Output of a DFT surrogate (not calculations):

compound & space group & theory & remark & result \\
\hline
RbBeVS$_{3}$ & C222$_{1}$, orthorhombic & ML-r2SCAN meta-GGA & - & lead of parallel spins over the best other order -3 meV per magnetic atom \\
GdSc$_{2}$Al$_{4}$ & Immm, orthorhombic & ML-r2SCAN meta-GGA & - & interband ε2 (3 eV) 11.5 \\
a-Zr$_{0.32}$Al$_{0.26}$Si$_{0.14}$B$_{0.28}$ & - & ML-r2SCAN meta-GGA & a learned potential made the glass & mean coordination 10.5 \\
SnPd$_{9}$Au$_{2}$ & P4/mmm, tetragonal & ML-r2SCAN meta-GGA & - & states at the Fermi level 0.86 per eV per atom \\